Surrogate-model predictions

monoclinic hafnia, complex of the Be interstitial and N on the O site by ML-predicted hybrid DFT (HSE06) -> binding energy ((N_{O}–Be_{i}) (q = +6) from N_{O} (q = +4) + Be_{i} (q = +2), energy released on pairing) -1.34 eV
4H-silicon carbide (space group #186), complex of the N interstitial and B on the C site by ML-estimated hybrid DFT (HSE06) -> binding energy ((B_{C}–N_{i}) (q = -1) from B_{C} (q = -1) + N_{i} (q = 0), energy released on pairing) 0.47 eV
beta-gallium(III) oxide (space group #12), complex of the Li interstitial and P on the O site by ML-estimated hybrid DFT (HSE06) -> binding energy ((P_{O}–Li_{i}) (q = +2) from P_{O} (q = +1) + Li_{i} (q = +1), energy released on pairing) -0.07 eV